Crystal & Symmetry & Theory & Phonon-limited resistivity at 300 K [μΩ cm] \\
\hline
Mn4Fe2Ga3 & P-3m1 & ML-r²SCAN & 28.6 \\
Y₃Zr₂In₈N & P-6m2, No. 187 & ML-r²SCAN & 53 \\